At the ML-r2SCAN level, Zr$_{26}$Cu$_4$Te$_7$S$_2$ in Cmc2$_1$, no. 36 shows a predicted energy gap of 0.00 eV.